compound, space group, theory, ΔHf [eV/atom]
LiVAsO₅H, P1̄, ML-r2SCAN+U+rVV10, -1.91